ML-r2SCAN+rVV10 predicts that CoSeCl (Pmmn) has a distance to the next valence band of 0.247 eV.

ML-r2SCAN+rVV10 gives Sr3H3O3Cl2Br (P2_1/m) a distance to the next valence band of 0.000 eV.

ML-r2SCAN+rVV10 gives BeMgSi2N4 (Pc) a distance to the next valence band of 0.029 eV.

ML-r2SCAN+rVV10 predicts that RhTlPbCl6 (rhodium thallium lead chloride) (P-31c) has a distance to the next valence band of 0.004 eV.

ML-r2SCAN gives SrB2O4 (Imma) a distance to the next valence band of 0.116 eV.

ML-r2SCAN+rVV10 gives Tl3MnBr5 (thallium manganese bromide) (I4/mcm) a distance to the next valence band of 0.007 eV.

ML-r2SCAN+rVV10 predicts that KNa2BiCl6 (R3) has a distance to the next valence band of 0.559 eV.

ML-r2SCAN+rVV10 predicts that Pr3Mn9Si3BiSe21 (Cmc21) has a distance to the next valence band of 0.004 eV.

ML-r2SCAN predicts that AgRhSnS4 (P21212) has a distance to the next valence band of 0.002 eV.

ML-r2SCAN gives Sr8TiGe3O16 (P-1) a distance to the next valence band of 0.006 eV.

ML-r2SCAN predicts that Ba2MoO5 (barium molybdenum oxide) (Pnma) has a distance to the next valence band of 0.000 eV.

ML-r2SCAN predicts that Cs2Ni3P4O14 (Cmc2_1) has a distance to the next valence band of 0.003 eV.

ML-r2SCAN gives Zn3Cd4B2Sb2O15 (P-1) a distance to the next valence band of 0.013 eV.

ML-r2SCAN+rVV10 gives C14H13BrO4 (P-1) a distance to the next valence band of 0.022 eV.

ML-r2SCAN gives GeF3 (R-3) a distance to the next valence band of 2.070 eV.

ML-r2SCAN+rVV10 predicts that Rb2CaCdAs2 (rubidium calcium cadmium arsenide) (P-4m2) has a distance to the next valence band of 0.002 eV.

ML-r2SCAN+rVV10 gives PbAg2Br3F (Amm2) a distance to the next valence band of 0.223 eV.

ML-r2SCAN predicts that ZnNdB5O10 (P2_1/c) has a distance to the next valence band of 0.000 eV.

ML-r2SCAN predicts that K2PbTe3O12 (R-3m) has a distance to the next valence band of 0.004 eV.

ML-r2SCAN gives Y2Ba3O5F2 (I4/mmm) a distance to the next valence band of 0.000 eV.

ML-r2SCAN+rVV10 gives C7H12N2O3 (P-1) a distance to the next valence band of 0.042 eV.

ML-r2SCAN+rVV10 predicts that Cu2In2Ba5Se8O (C2/m) has a distance to the next valence band of 0.011 eV.

ML-r2SCAN+rVV10 predicts that C26H32B2N2P2 (P-1) has a distance to the next valence band of 0.040 eV.

ML-r2SCAN+rVV10 gives CdRa2O2Br2 (C2/m) a distance to the next valence band of 0.030 eV.